Neural-network predictions for materials that may not exist (not simulated directly).

ML-r²SCAN+rVV10 with HSE06 band edges run on Fe(110) on top of diamond-structured C(001) finished: n-type Schottky barrier height = 4.18 eV
ML-r²SCAN+rVV10 with HSE06 band edges run on Nb(110) on K-ended KMgF3(001) (cubic perovskite structure) finished: n-type Schottky barrier height = 3.12 eV
ML-r²SCAN+rVV10 with HSE06 band edges run on Cu(111) on top of MgF₂(110) finished: n-type Schottky barrier height = 3.00 eV
ML-r²SCAN+rVV10 with HSE06 band edges run on Ru(0001) on top of 4H-structured SiC(101̄0) finished: n-type Schottky barrier height = 1.75 eV
ML-r²SCAN+rVV10 with HSE06 band edges run on Cu3Au(111) on Hf-ended SrHfO3(010) (orthorhombic perovskite structure) finished: n-type Schottky barrier height = 2.70 eV
ML-r²SCAN+rVV10 with HSE06 band edges run on Pb(111) on top of YOF(0001) finished: n-type Schottky barrier height = 2.81 eV
ML-r²SCAN+rVV10 with HSE06 band edges run on Fe(110) on Mg-ended KMgF3(001) (cubic perovskite structure) finished: n-type Schottky barrier height = 4.21 eV
ML-r²SCAN+rVV10 with HSE06 band edges run on TiN(001) on top of PbWO₄(101) finished: n-type Schottky barrier height = 0.84 eV
ML-r²SCAN+rVV10 with HSE06 band edges run on Mo(110) on top of BaF₂(111) finished: n-type Schottky barrier height = 2.72 eV
ML-r²SCAN+rVV10 with HSE06 band edges run on Cu(001) on top of α-cristobalite-structured SiO₂(101) finished: n-type Schottky barrier height = 3.66 eV
ML-r²SCAN+rVV10 with HSE06 band edges run on Mo(110) on top of SnO₂(101) finished: n-type Schottky barrier height = -0.31 eV
ML-r²SCAN+rVV10 with HSE06 band edges run on Hf(0001) on top of Sr-terminated SrZrO₃(101) finished: n-type Schottky barrier height = 0.74 eV
ML-r²SCAN+rVV10 with HSE06 band edges run on Tl(0001) on top of Li₂O(110) finished: n-type Schottky barrier height = 3.53 eV
ML-r²SCAN+rVV10 with HSE06 band edges run on Co(0001) on top of LaAlO₃(101̄4) finished: n-type Schottky barrier height = 1.56 eV
ML-r²SCAN+rVV10 with HSE06 band edges run on W(110) on top of Hf-terminated SrHfO₃(010) finished: n-type Schottky barrier height = 2.07 eV
ML-r²SCAN+rVV10 with HSE06 band edges run on Ru(0001) on top of Ta₂O₅(111) finished: n-type Schottky barrier height = 1.25 eV
ML-r²SCAN+rVV10 with HSE06 band edges run on Sb(0001) on top of YAlO₃(010) finished: n-type Schottky barrier height = 3.70 eV
ML-r²SCAN+rVV10 with HSE06 band edges run on NiAl(110) on Y2O3(110) (bixbyite structure) finished: n-type Schottky barrier height = 2.09 eV
ML-r²SCAN+rVV10 with HSE06 band edges run on Fe(110) on CeO2(111) (fluorite structure) finished: n-type Schottky barrier height = 0.72 eV
ML-r²SCAN+rVV10 with HSE06 band edges run on Hf(0001) on top of NaCl(001) finished: n-type Schottky barrier height = 1.93 eV
ML-r²SCAN+rVV10 with HSE06 band edges run on Ni(001) on top of AlN(101̄0) finished: n-type Schottky barrier height = 3.22 eV
ML-r²SCAN+rVV10 with HSE06 band edges run on Fe(110) on top of LaPO₄(001) finished: n-type Schottky barrier height = 2.96 eV
ML-r²SCAN+rVV10 with HSE06 band edges run on Rh(001) on top of KCl(110) finished: n-type Schottky barrier height = 2.57 eV
ML-r²SCAN+rVV10 with HSE06 band edges run on Rh(001) on top of SrHfO₃(001) finished: n-type Schottky barrier height = 2.43 eV